| compound | method | remark | result |
|---|---|---|---|
| RbTmO2 (0001) (R-3m) on top of PbTiO3 (100) (P4mm) | ML-r2SCAN+rVV10 with HSE06 band edges | 4f levels left out | hole barrier from RbTmO2 into PbTiO3 1.86 eV |
| GeSe (100) (Pnma) on top of GdGaO3 (001) (Pnma) | ML-r2SCAN+rVV10 with HSE06 band edges | 4f levels left out | hole barrier from GeSe into GdGaO3 2.97 eV |
| Pa-3 MgTe2(100) on R-3m GeSb2Te4(0001) | ML-r2SCAN+rVV10 with HSE06 band edges | - | hole barrier from MgTe2 into GeSb2Te4 -0.74 eV |
| RuAl2 (101) (Fddd) on top of HfO2 (110) (Fm-3m) | ML-r2SCAN+rVV10 with HSE06 band edges | - | hole barrier from RuAl2 into HfO2 4.31 eV |
| Ba4Sb2O (001) (I4/mmm) on top of CdSe (10-10) (P63mc), coincidence cell 2 | ML-r2SCAN+rVV10 with HSE06 band edges | - | hole barrier from Ba4Sb2O into CdSe 1.25 eV |
| PtF4 (010) (Fdd2) on top of CaMg2N2 (0001) (P-3m1) | ML-r2SCAN+rVV10 with HSE06 band edges | - | hole barrier from PtF4 into CaMg2N2 -1.42 eV |
| Li2Te (110) (Fm-3m) on top of SrGeO3 (001) (Pnma) | ML-r2SCAN+rVV10 with HSE06 band edges | - | hole barrier from Li2Te into SrGeO3 2.75 eV |
| CuInSe2 (110) (I-42d) on top of La2GeI2 (0001) (R-3m) | ML-r2SCAN+rVV10 with HSE06 band edges | - | hole barrier from CuInSe2 into La2GeI2 -0.16 eV |
| Cu3VS4 (110) (P-43m) on top of Cu2HgSiSe4 (010) (Pmn21) | ML-r2SCAN+rVV10 with HSE06 band edges | - | hole barrier from Cu3VS4 into Cu2HgSiSe4 0.28 eV |
| SrS (100) (Fm-3m) on top of Bi2TeO5 (100) (Aem2) | ML-r2SCAN+rVV10 with HSE06 band edges | - | hole barrier from SrS into Bi2TeO5 0.95 eV |
| RbSmO2 (0001) (R-3m) on top of Ca4Bi2O (001) (I4/mmm) | ML-r2SCAN+rVV10 with HSE06 band edges | 4f levels left out | hole barrier from RbSmO2 into Ca4Bi2O 0.54 eV |
| PtAs2 (100) (Pa-3) on top of AlGaAs2 (100) (P-4m2) [zincblende (110)] | ML-r2SCAN+rVV10 with HSE06 band edges | - | hole barrier from PtAs2 into AlGaAs2 0.25 eV |